# Learned estimates of DFT results for materials that may not exist (not first-principles results)

According to ML-r2SCAN+rVV10, the Ba(110)/Ni$_2$Si(100) interface (remark: this method failed a lab check) has a reversible work per unit area to separate the interface into two free surfaces of 2.20 J/m^2.
According to ML-r²SCAN, a neutral copper vacancy (V$_\text{Cu}$) in intermetallic Ir$_3$Cu$_5$ (space group P2$_1$/c) (Cu-rich conditions) has a ΔE$_f$ of 1.01 eV.
According to ML-r2SCAN+U, TiP$_4$IrO$_8$ (space group Amm2) has a bulk modulus K of 48.5 GPa.
At the ML-r2SCAN+rVV10 level, the (10-12) facet of copper magnesium sulfide Cu$_2$Mg$_9$S$_{10}$ (space group P-3m1) shows a surface energy per unit area of 0.73 J/m^2.
According to ML-r²SCAN, the intermetallic La$_9$Mn$_4$Pd$_5$ (001) surface (space group P2$_1$/m) has a surface energy per unit area of 0.82 J/m^2.
At the ML-r²SCAN level, Rb$_2$AlCr$_2$BiW$_2$O$_{16}$ (space group Pc) shows a r2SCAN high-frequency relative permittivity of 3.57.
According to ML-r2SCAN+U, Ca9Zr3Nb3CoO24 (space group C2/m) has an effective mass of electrons of 1.06 m₀.
At the ML-optB86b-vdW level, the strontium zinc oxide Sr$_3$Zn$_2$O$_5$ (space group C2) shows an estimated band gap of 1.80 eV.
At the ML-r²SCAN level, the Pr$_6$Y$_2$Ni$_6$Ge$_3$As$_7$ (10-17) surface (space group R-3m) shows a surface energy per unit area of 1.13 J/m^2.
At the ML-r2SCAN+rVV10 with HSE06 band edges level, the CuAu(101)/GaPO$_4$(01−12) interface shows an n-type barrier height of 2.67 eV.
According to ML-HSE06 + spin-orbit coupling, Cd0.875Mg0.125Se/CdSe0.6875Te0.3125 on Cd0.875Mg0.125Se(110) (remark: this method failed a lab check) has a VBM of Cd$_{0.875}$Mg$_{0.125}$Se relative to CdSe$_{0.6875}$Te$_{0.3125}$ of -0.57 eV.
According to ML-r2SCAN with HSE06 band edges, a VPt$_2$ contact on 4H-SiC(0001) (remark: this method failed a lab check) has an n-type barrier height of 1.80 eV.